Machine-learning estimates, not calculations

## P-6m2 NbN(10-10) on P63/mmc Be(0001)
ML-r2SCAN+rVV10 results
work of separation: 2.2 J/m²

## calcium orthostannate (010)/calcium magnesium nitride (0001) interface
ML-r2SCAN+rVV10 results
work of separation: 1.6 J/m²

## PtSn (10-10)/hafnium diboride (11-20) interface
ML-r2SCAN+rVV10 results
work of separation: 2.8 J/m²

## RbDyO2 (10-14)/RbSmO2 (10-14) interface
ML-r2SCAN+rVV10 results
work of separation: 1.5 J/m²

## Pnnm NiSb2(101) on Fd-3m Ge(100)
ML-r2SCAN+rVV10 results
remark: this method failed a lab check: work of separation
work of separation: 1.4 J/m²

## titanium monosilicide (001)/Nb3Te (111) interface
ML-r2SCAN+rVV10 results
work of separation: 3.7 J/m²

## P6/mmm HfB2(0001) on P-31m Ta2N(10-10)
ML-r2SCAN+rVV10 results
work of separation: 4.5 J/m²

## Na2PtO2 (010)/indium antimonide (100) interface
ML-r2SCAN+rVV10 results
work of separation: 0.8 J/m²

## cubic carbon (100)/potassium fluoride (100) interface
ML-r2SCAN+rVV10 results
work of separation: 0.4 J/m²

## P4/nmm ZrS(001) on Fm-3m Co2FeAl(100)
ML-r2SCAN+rVV10 results
work of separation: 2.1 J/m²

## Hf3Te2 (001)/rhenium (0001) interface
ML-r2SCAN+rVV10 results
work of separation: 1.4 J/m²

## nickel arsenide (10-10)/MgRh2O4 (110) interface
ML-r2SCAN+rVV10 results
remark: this method failed a lab check: work of separation
work of separation: 2.2 J/m²

## BaPdS2 (110)/barium magnesium niobate (10-12) interface
ML-r2SCAN+rVV10 results
work of separation: 0.9 J/m²

## TiRu (100)/titanium aluminide (001) interface
ML-r2SCAN+rVV10 results
work of separation: 5.2 J/m²

## Im-3m Na(100) on P-43m Cu3TaTe4(100)
ML-r2SCAN+rVV10 results
remark: this method failed a lab check: work of separation
work of separation: 1 J/m²

## rubidium auride oxide (110)/silicon (110) interface
ML-r2SCAN+rVV10 results
work of separation: 0.7 J/m²

## cobalt monoboride (001)/OsAs2 (010) interface
ML-r2SCAN+rVV10 results
remark: this method failed a lab check: work of separation
work of separation: 3 J/m²

## tantalum ditelluride (20-1)/CoPt (100) interface
ML-r2SCAN+rVV10 results
work of separation: 1.7 J/m²

## Fm-3m KF(100) on Fd-3m C(100)
ML-r2SCAN+rVV10 results
work of separation: 0.3 J/m²

## TiGa3 (001)/hexagonal niobium nitride (10-12) interface
ML-r2SCAN+rVV10 results
work of separation: 3.4 J/m²

## magnesium diboride (10-10)/SrNiF6 (11-20) interface
ML-r2SCAN+rVV10 results
remark: this method failed a lab check: work of separation
work of separation: 4.1 J/m²

## Pm-3m MgPd(110) on Fd-3m La2Zr2O7(110)
ML-r2SCAN+rVV10 results
remark: this method failed a lab check: work of separation
work of separation: 0.8 J/m²

## Cmc21 Gd3GaO6(110) on Fd-3m Si(100)
ML-r2SCAN+rVV10 results
work of separation: 1.3 J/m²

## NbIr (101)/LiPd (0001) interface
ML-r2SCAN+rVV10 results
work of separation: 3.8 J/m²

## beryllium (10-10)/TiW (100) [bcc (100)] interface
ML-r2SCAN+rVV10 results
work of separation: 4 J/m²

## Fd-3m NdMg2(100) on Fm-3m Al(100)
ML-r2SCAN+rVV10 results
work of separation: 2.1 J/m²

## tetragonal lead titanate (100)/RuGa2 (010) interface
ML-r2SCAN+rVV10 results
work of separation: 1.2 J/m²

## Co2MnSi (111)/platinum ditelluride (0001) interface
ML-r2SCAN+rVV10 results
work of separation: 2.5 J/m²

## palladium (100)/CaMg2Sb2 (0001) interface
ML-r2SCAN+rVV10 results
remark: this method failed a lab check: work of separation
work of separation: 2.5 J/m²

## hafnium diboride (0001)/LaZn5 (0001) interface
ML-r2SCAN+rVV10 results
work of separation: 4.4 J/m²

## Ni2In3 (01-11)/CuAu (001) interface
ML-r2SCAN+rVV10 results
work of separation: 2.7 J/m²

## CoGa3 (100)/tin (110) interface
ML-r2SCAN+rVV10 results
work of separation: 1.6 J/m²